# Neural-network predictions for known or invented materials

crystal  space group  theory  mean sound speed [km/s]
Cu5N4Si6  Immm  ML-r²SCAN  4.24